Estimates, from a fitted model

For each compound: ML-estimated C_44 [GPa]; ML-estimated formation enthalpy [eV/atom]; ML-estimated thermal conductivity [W/(cm K)]; ML-estimated shear modulus μ [gigapascals]
SrTiH$_6$ (strontium titanium hydride): 21.5, -0.36, 0.037, 29.8
intermetallic Zr$_6$Ni$_7$In$_{16}$ (space group Fm-3m): 64, -0.42, 0.14, 55
intermetallic Re$_{0.27}$Rh$_{0.73}$: 160, -0.14, 0.64, 166
SrIBr (strontium bromide iodide): 10.7, -2.24, 0.0074, 11.6
La0.98Tm0.02AlO3: 124, -3.72, 0.09, 109
GdSi2: 47.9, -0.61, 0.24, 43.5
intermetallic Fe$_3$Ti: 108, -0.17, 0.22, 75
LiClO$_3$ (lithium chlorate): 13.4, -0.78, 0.017, 15.5
Mn$_6$Te$_{23}$ (manganese telluride): 22.3, -0.27, 0.014, 19.7
La$_3$B$_5$O$_{12}$: 64, -3.26, 0.049, 56
PtSe: 23.6, -0.32, 0.11, 27.2
intermetallic Cr$_{0.63}$Ru$_{5.37}$ (space group Fm-3m): 198, 0.01, 0.53, 176
SrAgF$_3$ (strontium silver fluoride): 17.9, -2.89, 0.012, 22.1
Ag$_5$Pb$_{1.8}$Fe$_{0.2}$O$_6$ (silver lead iron oxide): 20.4, -0.57, 0.012, 18.1
CsKCl2: 5.3, -2.28, 0.014, 8.5
Mn1.72Ni2.28: 101, -0.16, 0.40, 71